Estimated by a model fitted to DFT

1. 2H-MoS$_2$ (P6$_3$/mmc, #194), beryllium–zinc complex ($\mathrm{Be_{i}}$–$\mathrm{Zn_{Mo}}$): ML-HSE06 E$_b$ (isolated defects minus complex) for $\mathrm{Zn_{Mo}}$[2-] + $\mathrm{Be_{i}}$[+] -> ($\mathrm{Zn_{Mo}}$-$\mathrm{Be_{i}}$)[-] 2.54 eV
2. 4H-SiC, magnesium–boron complex (MgSi–BC): estimated HSE06 (remark: shallow levels aren't counted) (0/-) thermodynamic transition level above the valence band edge 0.86 eV
3. diamond (C), nickel–hydrogen complex ($\mathrm{Ni_{i}}$–$\mathrm{H_{i}}$): ML-predicted HSE06 E$_b$ (isolated defects minus complex) for $\mathrm{H_{i}}$[0] + $\mathrm{Ni_{i}}$[+] -> ($\mathrm{H_{i}}$-$\mathrm{Ni_{i}}$)[+] 1.19 eV
4. wurtzite GaN (P6$_3$mc, #186), sulfur–niobium complex (SN–NbGa): ML-estimated HSE06 (remark: shallow levels aren't counted) (3+/2+) thermodynamic transition level above the valence band edge 1.35 eV
5. m-ZrO$_2$, zirconium–titanium complex (ZrO–TiZr): ML-estimated HSE06 (remark: shallow levels aren't counted) (6+/4+) thermodynamic transition level above the valence band edge 2.08 eV
6. Ge-I, tellurium–arsenic complex (TeGe–AsGe): ML-estimated HSE06 E$_b$ (isolated defects minus complex) for Fermi level in the middle of the gap -0.46 eV
7. BeO (P6$_3$mc, #186), diffusion of oxygen-site bromine via oxygen vacancies, wurtzite, q=-1: ML-predicted r2SCAN migration barrier 5.27 eV
8. quartz (SiO$_2$) (P3$_2$21, #154), chromium–aluminum complex ($\mathrm{Cr_{i}}$–$\mathrm{Al_{Si}}$): estimated HSE06 (remark: shallow levels aren't counted) (0/-) thermodynamic transition level above the valence band edge 5.92 eV